The following values are all machine-learning estimates of the named functional's results, rather than calculations or measurements. Some random noise has been added.

For Au at an interstitial site added to a vacancy decorated with four As on adjacent substitutional sites in Ge, we find the estimated hybrid DFT (HSE06) trapping energy (energy released when the neutral cluster binds one more neutral interstitial) to be about 3.2 eV.
System: the complex formed when interstitial Ta joins a single Be3V defect in silicon-I; functional: estimated hybrid DFT (HSE06); interstitial binding energy (relative to the existing neutral cluster and a distant neutral interstitial, positive if bound): 2.76 eV.
Estimated hybrid DFT (HSE06) predicts the binding energy (positive if they attract) (between neutral defects) for the hafnium-titanium pair (Hf_Ge–Ti_i) in diamond-cubic Ge (Fd-3m) to be 1.46 eV.
Result for the complex formed by a substitutional Zr impurity and a substitutional Sr impurity in Ge, estimated hybrid DFT (HSE06) level, complex binding energy (positive if bound) for neutral pair from neutral constituents: 2.5 eV.
The predicted pairing energy (energy released on pairing) for neutral defects for an Ag–Zn defect pair (Ag_Si–Znᵢ) in Si-I, using estimated hybrid DFT (HSE06), is 1.9 eV.
Result for the indium-boron pair (In_Ge–B_i) in Ge (germanium), estimated hybrid DFT (HSE06) level, binding energy (positive if they attract) (between neutral defects): 1.1 eV.
For the dopant-decorated vacancy Be2ZnV in diamond-cubic Ge (Fd-3m), estimated hybrid DFT (HSE06) gives the cluster binding energy (isolated neutral vacancy and dopants minus the neutral cluster) as 2.14 eV.
When a complex of Al at an interstitial site and a vanadium substitutional on Ge in zinc-blende Si0.5Ge0.5 (alloy in an ordered configuration) is treated with estimated hybrid DFT (HSE06), the pairing energy for neutral pair from neutral constituents (energy cost of separating the pair) is about 1.67 eV.
In this work, the total association energy (energy released when the vacancy and all dopants come together, all species neutral) for the vacancy-centred MgTe3V cluster in diamond cubic Si at the estimated hybrid DFT (HSE06) level is about 10.2 eV.
Next is the (Wᵢ–B_Si) defect complex in zinc-blende Si₀.₅Ge₀.₅ (alloy with ordered site occupancy), where estimated hybrid DFT (HSE06) puts the pairing energy (neutral pair from neutral constituents, positive means attraction) at about 1.4 eV.
For W on Si's site next to interstitial Zr in diamond cubic Si (Fd-3m), estimated hybrid DFT (HSE06) gives the binding energy (isolated defects minus complex) for neutral pair from neutral constituents as about 2.1 eV.
Checked the estimated hybrid DFT (HSE06) binding energy Eb for neutral defects (> 0 is attractive) for interstitial Pd next to interstitial vanadium in zinc-blende SiGe (F-43m, an ordered alloy) and got 1.1 eV.
Checked the estimated hybrid DFT (HSE06) complex binding energy (positive if bound) for neutral pair from neutral constituents for the (Na$_\text{i}$ + Ba$_\text{Si}$) complex in zinc-blende GeSi (alloy with ordered site occupancy) and got 2.4 eV.
With the estimated hybrid DFT (HSE06) functional, the incremental interstitial binding energy for Mn at an interstitial site added to a vacancy with four B on neighbouring lattice sites in diamond-cubic germanium (Fd-3m) (remark: all defects neutral) works out to 3.1 eV.
